Surrogate-model predictions

formula  theory  remark  interfacial work of separation [J/m2]
cubic CoGa(111) grown on L21 Co$_2$FeAl(111)  surrogate r²SCAN+rVV10  -  5.57
Im-3m Li(111) on Pm-3m TiTc(100)  surrogate r²SCAN+rVV10  -  2.34
P-31c Ti3O(0001) on R-3c Ni3C(01-12)  surrogate r²SCAN+rVV10  -  5.29
fcc Pt(100) grown on L10 MnPt(101)  surrogate r²SCAN+rVV10  -  4.43
B2 ErMg(111) grown on orthorhombic GdAlO$_3$(110)  surrogate r²SCAN+rVV10  this method failed a lab check: work of separation  2.23
R3m NiS(11-20) on Fm-3m YB12(100)  surrogate r²SCAN+rVV10  -  2.16
Cmc21 MoP2(010) on Fm-3m ZrN(100)  surrogate r²SCAN+rVV10  -  1.85
tetragonal Cu$_2$CdSiTe$_4$(103) grown on rock-salt LiI(110)  surrogate r²SCAN+rVV10  -  0.26